Rough figures, taken from calculations and perturbed at random

When Sr on Hf's site next to a vacancy of O in HfO2 [Pca21] is calculated with approximate hybrid DFT (HSE06), the binding energy (Sr_Hf²⁻ + Va_O²⁻ -> (Sr_Hf–Va_O)⁴⁻, isolated defects minus complex) is 0.13 eV. We ran approximate hybrid DFT (HSE06) on the calcium-fluorine pair (Ca_Ga–F_N) in gallium nitride and found that its binding energy (EF = Ev + Eg/2, isolated defects minus complex) is 2.05 eV.